crystal & space group & case & functional & result \\
\hline
Tc impurity in Cu at T = 850 K & - & - & ML-r²SCAN & grain boundary segregation free energy -0.29 eV \\
orthorhombic Mo$_5$N$_6$ & Cmmm & (131) slab & an ML model of the study of adsorption in HSE06+D4 (starting from r²SCAN's structures) & adsorption energy ΔE_S calculated with HSE06+D4 -1.69 eV \\
tetragonal ScPO$_4$(100) grown on hexagonal WSe$_2$(0001) & - & - & ML-r²SCAN+rVV10 with HSE06 band edges & valence band offset ΔE$_v$ (positive if lower in WSe$_2$) -3.92 eV \\
monoclinic Ni$_2$(NH$_2$)F$_3$ & C2 & (100) slab & ML-r²SCAN & ionisation energy 5.11 eV \\